{"compound": "Co2O3Ta", "space_group": "No. 123", "system": "(102) facet", "method": "ML-DFT-PBEsol", "surface energy γ [J m-2]": 1.21}
{"compound": "monolayer HfSe2/Tl(10-10)", "method": "ML-r2SCAN+rVV10", "rigid work of separation [J m-2]": 0.48}
{"compound": "monolayer MoS2–a-Si0.8Y0.2O1.38N0.35 interface", "method": "ML-r2SCAN with hybrid band edges", "remark": "a learned potential made the glass; this method failed a lab check", "conduction band offset (insulator relative to the semiconductor) [eV]": 2.62}
{"compound": "AgBe2F12Sn2V", "space_group": "No. 2", "method": "ML-r2SCAN+U", "remark": "without LO-TO splitting", "highest Γ-point phonon frequency [cm⁻¹]": 836}
{"compound": "CoO8SnTa2", "space_group": "No. 113", "method": "ML-HSE06, on the structure from r2SCAN+U", "clamped-ion dielectric permittivity ε(∞)": 4.55}
{"compound": "CaRh3", "space_group": "No. 194", "system": "(0001) facet", "method": "ML-RPBE", "ΔE_S (RPBE) [eV]": -2.33}
{"compound": "WNi4/ZnS(001) contact", "method": "ML-r2SCAN with HSE06 band edges", "remark": "this method failed a lab check", "electron injection barrier [eV]": 1.36}
{"compound": "AsBaHNa2", "space_group": "No. 63", "method": "ML-DFT-HSE06", "estimated band gap [eV]": 1.80}
{"compound": "SSi", "space_group": "No. 221", "method": "ML-vdW-DF3-opt2", "formation energy per atom [eV atom⁻¹]": -0.10}
{"compound": "Rh(001) deposited on TaN-terminated TaN(0001) (ε-TaN structure)", "method": "ML-r2SCAN+rVV10", "remark": "this method failed a lab check", "work of separation W_sep [J m-2]": 3.33}
{"compound": "monolayer MoS2/ZrC(100)", "method": "ML-r2SCAN+rVV10 with HSE06 band edges", "remark": "this method failed a lab check", "electron injection barrier [eV]": 0.17}
{"compound": "Ga2HfIn", "space_group": "No. 225", "system": "(111) facet", "method": "ML-DFT-r2SCAN", "E_vac − EF [eV]": 4.27}
{"compound": "K3O9Os2Y", "space_group": "No. 164", "method": "ML-DFT-r2SCAN", "Drude plasma frequency [eV]": 1.98}
{"compound": "non-crystalline Ga14S34Si28Te24", "method": "an ML model of a learned potential", "ρ [g/cm^3]": 3.18}
{"compound": "Cr4Fe5Ge", "space_group": "No. 65", "system": "(010) facet", "method": "ML-DFT-r2SCAN", "surface energy γ [J m-2]": 1.99}
{"compound": "H2K2Po", "space_group": "No. 15", "system": "(110) facet, from the bulk band edges", "method": "ML-DFT-r2SCAN", "IP [eV]": 4.20}
{"compound": "monolayer WS2/Ti3C2Cl2", "method": "ML-r2SCAN+rVV10 with HSE06 band edges", "remark": "this method failed a lab check", "electron injection barrier [eV]": 0.83}
{"compound": "monolayer GeS/Cu(111)", "method": "ML-r2SCAN+rVV10", "rigid work of separation [J m-2]": 1.14}
{"compound": "F-43m BeSe(110) on Pcca BiGaO3(001)", "method": "ML-r2SCAN+rVV10", "remark": "this method failed a lab check", "work of separation W_sep [J m-2]": 1.18}
{"compound": "HPt4", "space_group": "No. 221", "system": "(111) facet", "method": "an ML model of the study of adsorption in HSE06 (starting from r2SCAN's structures)", "H adsorption energy (HSE06) [eV]": -0.66}
{"compound": "MnSi3W4", "space_group": "No. 140", "method": "ML-DFT-r2SCAN", "formation energy per atom [eV atom⁻¹]": -0.20}
{"compound": "Cu7PdV10", "space_group": "No. 38", "system": "(001) facet", "method": "ML-RPBE", "ΔE_ads(CO) at the RPBE level [eV]": -0.84}
{"compound": "Rh", "space_group": "Fm-3m", "system": "dilute Zn solute", "method": "ML-DFT-r2SCAN", "dissolution energy from the elemental solute [eV]": -0.59}
{"compound": "Cs2Se", "space_group": "No. 225", "method": "ML-r2SCAN+rVV10", "remark": "without LO-TO splitting", "highest Γ-point phonon frequency [cm⁻¹]": 105}